Within ML-r2SCAN+rVV10, the I4/mmm tin(IV) fluoride (001)/Fm-3m thorium dioxide (110) interface (remark: this method failed a lab check) is found to have a work of separation W_sep of 0.4 J/m^2.
the P6₃/mmc AuSn(10-11)/Pnma magnesium orthosilicate (101) interface was studied in ML-r2SCAN+rVV10 (remark: this method failed a lab check), where its work of separation W_sep equals 1.0 J/m^2.